Estimates for ideal, clean interfaces

estimated r2SCAN+rVV10 gives P63/mmc InSe(0001) on R-3m KErS2(0001) a separation work of 0.24 J/m2.